ML-r²SCAN, against HSE06's band edges gives an interstitial B atom in triclinic Rh4Pb3O9 in P-1 a defect's deepest level, from the nearer band edge of 0.65 eV.

ML-r²SCAN+rVV10, against HSE06's band edges predicts that Mg on As's site in In3AsSe6 in P-1 has a defect's deepest level, from the nearer band edge of 0.358 eV.

ML-r²SCAN, against HSE06's band edges gives a Ti atom occupying a Ga lattice site in orthorhombic Ga5Y3Te3O18 in C2221 a defect's deepest level, from the nearer band edge of 1.31 eV.

ML-r²SCAN, against HSE06's band edges predicts that a N atom occupying an O lattice site in orthorhombic niobium pentoxide in Pnma has a defect's deepest level, from the nearer band edge of 2.05 eV.

ML-r²SCAN, against HSE06's band edges predicts that K on Ba's site in Ba2ZrO4 in I4/mmm has a defect's deepest level, from the nearer band edge of 0.80 eV.

ML-r²SCAN+rVV10, against HSE06's band edges predicts that a Te atom occupying a Cl lattice site in monoclinic Mo3HfCl10 in C2/m has a defect's deepest level, from the nearer band edge of 1.64 eV.

ML-r²SCAN, against HSE06's band edges predicts that a K atom occupying a Ba lattice site in hexagonal barium oxide in P63/mmc has a defect's deepest level, from the nearer band edge of 0.58 eV.

ML-r²SCAN, against HSE06's band edges predicts that an interstitial Cl atom in orthorhombic CdAsP in I212121 has a defect's deepest level, from the nearer band edge of 0.296 eV.

ML-r²SCAN, against HSE06's band edges predicts that Ag on Al's site in Ca3AlP3 in P63/m has a defect's deepest level, from the nearer band edge of 0.81 eV.

ML-r²SCAN, against HSE06's band edges gives an interstitial H atom in monoclinic Al3GaO6 in Cm a defect's deepest level, from the nearer band edge of 1.22 eV.

ML-r²SCAN, against HSE06's band edges predicts that a P atom occupying a S lattice site in hexagonal zinc sulfide in P63mc has a defect's deepest level, from the nearer band edge of 0.86 eV.

ML-r²SCAN, against HSE06's band edges gives Al on Ni's site in Mg6NiO8 in Fm-3m a defect's deepest level, from the nearer band edge of 1.24 eV.

ML-r²SCAN+rVV10, against HSE06's band edges gives interstitial H in Li9Ag3As4 in I-42m a defect's deepest level, from the nearer band edge of 0.185 eV.

ML-r²SCAN+rVV10, against HSE06's band edges gives an Ag atom occupying an Al lattice site in orthorhombic AlMgSbTe in Pmn21 a defect's deepest level, from the nearer band edge of 0.88 eV.

ML-r²SCAN, against HSE06's band edges gives interstitial Cs in Al4SiC4 in P63mc a defect's deepest level, from the nearer band edge of 0.467 eV.

ML-r²SCAN, against HSE06's band edges gives a Fe atom occupying an Al lattice site in orthorhombic AlInN2 in Pna21 a defect's deepest level, from the nearer band edge of 0.73 eV.

ML-r²SCAN, against HSE06's band edges predicts that Mg on In's site in K2NaIn2(AsO4)3 in I41/acd has a defect's deepest level, from the nearer band edge of 1.55 eV.

ML-r²SCAN, against HSE06's band edges gives an interstitial Br atom in orthorhombic GaYO3 in Pnma a defect's deepest level, from the nearer band edge of 2.30 eV.

ML-r²SCAN+rVV10, against HSE06's band edges predicts that an interstitial H atom in rhombohedral Cd4TeS3 in R3m has a defect's deepest level, from the nearer band edge of 0.170 eV.

ML-r²SCAN+rVV10, against HSE06's band edges predicts that Sr on Ac's site in KAcTe2 in R-3m has a defect's deepest level, from the nearer band edge of 0.453 eV.

ML-r²SCAN+rVV10, against HSE06's band edges predicts that a P atom occupying a S lattice site in triclinic Ge4SeS3 in P-1 has a defect's deepest level, from the nearer band edge of 0.264 eV.

ML-r²SCAN, against HSE06's band edges predicts that a N atom occupying an O lattice site in monoclinic AgTePO6 in P21/c has a defect's deepest level, from the nearer band edge of 1.13 eV.

ML-r²SCAN+rVV10, against HSE06's band edges gives a Li atom occupying a Zn lattice site in orthorhombic Zn3K2Te4 in Ibam a defect's deepest level, from the nearer band edge of 0.392 eV.

ML-r²SCAN, against HSE06's band edges gives an interstitial Ni atom in trigonal Ca2SrO3 in P-3m1 a defect's deepest level, from the nearer band edge of 2.07 eV.

ML-r²SCAN, against HSE06's band edges gives a Mn atom occupying a Si lattice site in hexagonal silicon carbide in P63mc a defect's deepest level, from the nearer band edge of 1.21 eV.

ML-r²SCAN+rVV10, against HSE06's band edges gives an interstitial H atom in cubic barium nitridoborate in Pm-3m a defect's deepest level, from the nearer band edge of 0.82 eV.

ML-r²SCAN, against HSE06's band edges gives a Ca atom occupying an Al lattice site in monoclinic AlGa3N4 in Pm a defect's deepest level, from the nearer band edge of 0.83 eV.

ML-r²SCAN, against HSE06's band edges predicts that Ni on Zn's site in ZnMo2O7 in P21 has a defect's deepest level, from the nearer band edge of 1.39 eV.

ML-r²SCAN, against HSE06's band edges gives an interstitial Ag atom in monoclinic magnesium molybdate in P2/c a defect's deepest level, from the nearer band edge of 1.36 eV.

ML-r²SCAN, against HSE06's band edges predicts that a Nb atom occupying a Ti lattice site in monoclinic Ti7Ru5O24 in Pc has a defect's deepest level, from the nearer band edge of 0.387 eV.

ML-r²SCAN, against HSE06's band edges predicts that an interstitial S atom in orthorhombic SnAl2O5 in Cmcm has a defect's deepest level, from the nearer band edge of 2.38 eV.

ML-r²SCAN+rVV10, against HSE06's band edges gives Cs vacancy in CsAs3O8 in C2/c a defect's deepest level, from the nearer band edge of 1.43 eV.